# Properties predicted by machine learning for known or invented materials

ML-HSE06 run on Ni16O31F (P3m1, no. 156) finished: estimated band gap = 0.52 eV
ML-r2SCAN run on CsGa3Se5 (P2_1/c, no. 14) finished: shear modulus = 10.8 GPa